Approximate values from a learned model for materials that may not exist (not simulated directly)

Compound, Space group, System, Functional, Antisite pair formation energy (nearby sites) [eV]
orthorhombic Sr4Mg2Bi6O15, Imm2, "interchange of one Sr atom and one Bi atom, charge: 0", ML-r2SCAN meta-GGA, 0.53